Task: estimate the ML-r²SCAN result for the PbTi3O7(101) surface in P21/m, no. 11 (from the bulk band edges).
Answer: electron affinity χ 3.80 eV

Task: estimate the ML-r²SCAN result for the CaAg2SiSe2S2(100) surface in C2, no. 5 (from the bulk band edges).
Answer: electron affinity χ 3.87 eV

Q: What does ML-r2SCAN+rVV10 give for the (0001) surface of CsTbS2 in R-3m (from the bulk band edges) (remark: 4f levels left out)?
A: The electron affinity χ is -0.45 eV.

Q: What does ML-HSE give for the AgTaN2(01-12) surface in R-3m, no. 166 (from the bulk band edges)?
A: The electron affinity χ is 3.96 eV.

Task: estimate the ML-r²SCAN result for the BaSi(PO4)2(001) surface in C2/m, no. 12 (from the bulk band edges).
Answer: electron affinity χ -1.63 eV

Task: estimate the ML-r²SCAN result for the (10-10) surface of As2P4O15 in P3221 (from the bulk band edges).
Answer: electron affinity χ 6.39 eV

Q: What does ML-r²SCAN give for the Ca4FeS5(100) surface in Immm, no. 71 (from the bulk band edges)?
A: The electron affinity χ is 2.86 eV.

Q: What does ML-r2SCAN+rVV10 give for the (10-1) surface of Rb3BS3 in P21/c (from the bulk band edges)?
A: The electron affinity χ is 0.80 eV.